* cubic Ta$_{2}$VCo$_{20}$B$_{6}$ in Fm$\bar{3}$m, #225, Va$_\text{V}$[0] center, V-rich: ML-r2SCAN formation enthalpy 2.5 eV
* Al6ON5Cl in Cc: ML-r2SCAN total (electronic + ionic) dielectric constant 8
* BaLa3O4 in P63/mmc, Ba migration by the interstitial mechanism, path: the easiest: ML-r2SCAN+rVV10 on a learned potential's paths migration energy 0.5 eV
* glassy Zn$_{20}$As$_{28}$Te$_{52}$: ML-r2SCAN with HSE06's shift (remark: a learned potential made the glass; this method failed a lab check) estimated Tauc band gap 0.9 eV